Estimates from a network trained on simulations for possibly hypothetical materials (not first-principles results)

[an ML model of the study of adsorption in HSE06+D4 (starting from r2SCAN+rVV10's structures)] Th2CAs [P63/mmc, No. 194], (10-10) facet: HSE06-D4 adsorption energy of CO = -1.88 eV
[an ML model of the study of adsorption in HSE06+D4 (starting from r2SCAN's structures)] CaRh3O6 [P-4, No. 81], (1 1 0) facet: ΔE_ads of S (HSE06-D4) = -1.04 eV